Q: What does ML-r²SCAN give for InBaIrLa$_2$ (P2$_1$/m)?
A: The unscreened intraband plasma energy is 2.24 eV.

Q: What does ML-r²SCAN give for TaLaCa (P4/nmm)?
A: The unscreened intraband plasma energy is 3.00 eV.

Task: estimate the ML-r²SCAN result for PtCuAl4 (P21/c).
Answer: unscreened intraband plasma energy 5.83 eV

Task: estimate the ML-r²SCAN result for Pd$_2$ScCaAs$_2$ (P6$_3$/mmc).
Answer: unscreened intraband plasma energy 3.96 eV

Task: estimate the ML-r²SCAN result for Zn$_4$Ni$_2$Ca$_3$ (C2/m).
Answer: unscreened intraband plasma energy 4.23 eV

Q: What does ML-r²SCAN give for ScCu2Pb (Fm-3m)?
A: The unscreened intraband plasma energy is 5.38 eV.

Task: estimate the ML-r²SCAN result for NiMo$_3$ (Pm$\bar{3}$n).
Answer: unscreened intraband plasma energy 4.46 eV

Q: What does ML-r²SCAN give for Al$_8$Ru$_4$Eu (I4/mmm)?
A: The unscreened intraband plasma energy is 3.57 eV.

Q: What does ML-r²SCAN give for Sc6GeSn2S3 (C2/m)?
A: The unscreened intraband plasma energy is 3.19 eV.

Q: What does ML-r²SCAN give for Rh$_2$NiMg (P4/mmm)?
A: The unscreened intraband plasma energy is 5.47 eV.

Task: estimate the ML-r²SCAN result for ZrCuAs$_2$Ru$_2$ (Fmm2).
Answer: unscreened intraband plasma energy 3.12 eV

Q: What does ML-r2SCAN+U give for FeSn2Te3O3 (P4/nmm)?
A: The unscreened intraband plasma energy is 3.45 eV.

Q: What does ML-r²SCAN give for Co4Ta5Si (C2/m)?
A: The unscreened intraband plasma energy is 2.49 eV.

Q: What does ML-r²SCAN give for SrMn$_6$Al$_3$SnAs$_2$Pt$_{10}$ (I4mm)?
A: The unscreened intraband plasma energy is 3.06 eV.

Task: estimate the ML-r²SCAN result for In$_{11}$NiSr$_3$ (P4/mmm).
Answer: unscreened intraband plasma energy 4.86 eV

Task: estimate the ML-r²SCAN result for Pd$_3$Sn$_{24}$ZrYLa$_3$ (P2/m).
Answer: unscreened intraband plasma energy 3.13 eV

Task: estimate the ML-r²SCAN result for SnAg$_5$Y$_6$ (Cmmm).
Answer: unscreened intraband plasma energy 3.07 eV

Q: What does ML-r²SCAN give for Pt$_3$Ra$_4$Ge (Pmm2)?
A: The unscreened intraband plasma energy is 2.28 eV.

Task: estimate the ML-r²SCAN result for W$_5$Ni$_6$Ta (Immm).
Answer: unscreened intraband plasma energy 4.61 eV

Q: What does ML-r²SCAN give for Zn$_2$Cd$_2$Sr (I4/mmm)?
A: The unscreened intraband plasma energy is 6.48 eV.

Task: estimate the ML-r²SCAN result for Ca2InBiC (P4/mmm).
Answer: unscreened intraband plasma energy 3.65 eV

Task: estimate the ML-r²SCAN result for Pt4PdAlP (P4/mmm).
Answer: unscreened intraband plasma energy 3.22 eV

Q: What does ML-r²SCAN give for FePt4ZnAl2 (P4/mmm)?
A: The unscreened intraband plasma energy is 5.48 eV.

Q: What does ML-r²SCAN give for FeV3 (Immm)?
A: The unscreened intraband plasma energy is 5.04 eV.

Task: estimate the ML-r²SCAN result for Au$_2$Sc$_2$Mg$_2$CaF (I$\bar{4}$).
Answer: unscreened intraband plasma energy 2.77 eV

Task: estimate the ML-r²SCAN result for Al$_3$Ga$_3$Y$_2$ (R$\bar{3}$m).
Answer: unscreened intraband plasma energy 4.20 eV

Task: estimate the ML-r²SCAN result for Mg2Rh3F (R-3m).
Answer: unscreened intraband plasma energy 3.98 eV

Q: What does ML-r²SCAN give for ScNi2Al2Si (Pmmn)?
A: The unscreened intraband plasma energy is 4.59 eV.

Task: estimate the ML-r²SCAN result for BiLi$_3$Pt$_4$ (I4/mmm).
Answer: unscreened intraband plasma energy 5.57 eV

Task: estimate the ML-r²SCAN result for Cu$_3$Pd$_4$Fe (C2/m).
Answer: unscreened intraband plasma energy 5.00 eV

Task: estimate the ML-r²SCAN result for SmRhSe (Pnma).
Answer: unscreened intraband plasma energy 1.46 eV

Task: estimate the ML-r²SCAN result for ScZrPt4Zn2 (P-6m2).
Answer: unscreened intraband plasma energy 4.41 eV